Surrogate-model predictions for real and hypothetical materials.

ML-HSEsol run on orthorhombic TlSnBr₃ (Cmcm) finished: low-frequency dielectric constant = 37.2